# Estimates from a network trained on simulations for real and hypothetical materials (not first-principles results)

ML-r2SCAN run on Fe4GeSb3 [Pm] finished: spin polarisation of current = 48 %
ML-r2SCAN run on Ga2MnTi5 [I4/mmm] finished: spin polarisation of current = 10 %
ML-r2SCAN run on YFe2BAs [I4mm] finished: spin polarisation of current = 61 %
ML-r2SCAN run on CuK2 [Pnma] finished: spin polarisation of current = 2 %
ML-r2SCAN+U run on BiMnIrO6 [P42nm] finished: spin polarisation of current = 77 %
ML-r2SCAN run on NiAgSe4 [P2/m] finished: spin polarisation of current = 49 %
ML-r2SCAN run on Sn2Cu2Ca3 [Immm] finished: spin polarisation of current = 7 %
ML-r2SCAN run on Pd6Ga3VMn3 [Cm] finished: spin polarisation of current = 28 %
ML-r2SCAN run on GeCoBN [P4/nmm] finished: spin polarisation of current = 7 %
ML-r2SCAN run on Mn3GeSe5 [P2/m] finished: spin polarisation of current = 68 %
ML-r2SCAN run on Pd4MnSc2Ca6 [P1] finished: spin polarisation of current = -1 %
ML-r2SCAN run on GaCoMo2 [P4/mmm] finished: spin polarisation of current = 4 %